# Predictions of a model fitted to DFT for possibly hypothetical materials (not calculations)

[ML-r²SCAN+rVV10 with HSE06 band edges] cubic Mg2Sn (111) with a cubic RbCaF3 (110) overlayer: valence-band offset (film minus the substrate) = -7.14 eV
[ML-r2SCAN] ErPt2–ZnO (10-10) interface: interfacial energy = -1.26 J m-2
[ML-r²SCAN+rVV10] amorphous As31Sb69 (remark: a learned potential made the glass): ρ = 5.92 g cm⁻³
[ML-r2SCAN] amorphous Cu54Ca46 (at.%) (remark: a learned potential made the glass): formation energy per atom = -0.02 eV atom⁻¹
[ML-RPBE] orthorhombic KNaNb2O6 (010) surface (Amm2): adsorption energy of atomic sulfur at the GGA-RPBE level = 0.66 eV
[ML-r²SCAN+rVV10] orthorhombic LaLuSe3 (Cmcm): estimated band gap = 0.72 eV
[ML-r²SCAN+rVV10 with HSE06 band edges] orthorhombic SrLaAgSe2S (Cmcm), lanthanum vacancy (VLa) (remark: further charges may be stable): (0/+) defect level above the top of the valence band = 0.72 eV
[ML-r2SCAN] Cu2ZnIn2S5 (C2221): electron effective mass m* = 0.132 m_0